Machine-learning estimates, not calculations

Within ML-HSE06, one Ta atom in place of a host B atom as a nearest neighbour of Mg at a site normally held by B in h-BN (remark: shallow levels aren't counted) is found to have a +1/0 ionization level above the VBM of 3.18 eV. Interstitial Cl paired with Ti occupying one Ga site at nearest-neighbour distance in monoclinic Ga2O3 was studied in surrogate HSE06 (remark: shallow levels aren't counted), where its location of ε(+2/+1) above the valence band edge equals 2.28 eV.